Estimates from a network trained on simulations for known or invented materials (not simulated directly)

1. chromium(110)/gallium oxide (01−12) (corundum type) interface: ML-r2SCAN+rVV10 (remark: this method failed a lab check) work of separation 2.5 J/m²
2. Zr5VAu2 [P-4m2]: ML-LDA estimated band gap 0.0 eV
3. YTaC2 [Pnma], Ta and Y on each other's sites, charge: 0: ML-r²SCAN energy to exchange two nearby atoms 2.9 eV
4. Li2Be3Si3Ag4Te12 (1 1 0) [P-1]: ML-r2SCAN+rVV10 surface energy 0.4 J/m2
5. L12 ThRh3(110) deposited on cubic cadmium sulfide (111)A: ML-r2SCAN+rVV10 with HSE06 band edges (remark: this method failed a lab check) electron barrier 0.3 eV
6. amorphous Sb0.37Te0.3Sn0.27Se0.06: ML-r2SCAN+rVV10 (remark: a learned potential made the glass) Young's modulus 28 GPa
7. amorphous Al0.66La0.17Si0.13Ti0.04O1.58: ML-r²SCAN (remark: a learned potential made the glass) estimated gap with tail states 3.6 eV
8. Nb2Tc [P42/mmc], (102) surface: ML-r2SCAN+rVV10 surface energy 3.2 J/m2
9. amorphous Ge43Sb8Si3Se46: ML-r2SCAN+D3 (remark: a learned potential made the glass) estimated gap without tail states 1.4 eV
10. AlHfF7 [Imma]: ML-r²SCAN shear modulus 50 GPa
11. ZrNi/silicon(111) Schottky contact: ML-r2SCAN with HSE06 band edges (remark: this method failed a lab check) electron barrier 0.4 eV
12. KLuFeO3 [Cmcm]: ML-r2SCAN+U bulk modulus 77 GPa
13. ordered MgTe0.5Se0.5 (0 0 1) [P-4m2]: ML-r2SCAN+D4 surface energy 0.7 J/m2
14. Sm11Ni4In9 [Cmmm], In and Ni on each other's sites, charge: 0: ML-r²SCAN energy to exchange two nearby atoms 1.4 eV
15. KRbFe2PbO6 [C2/m]: ML-r²SCAN mean electron effective mass 0.7 m_e
16. Na2Ni3Se4 [Fmmm], substitutional magnesium on the selenium site: ML-r2SCAN+rVV10 with HSE06 band edges (remark: further charges may be stable) transition level above valence band (0/-1) 1.1 eV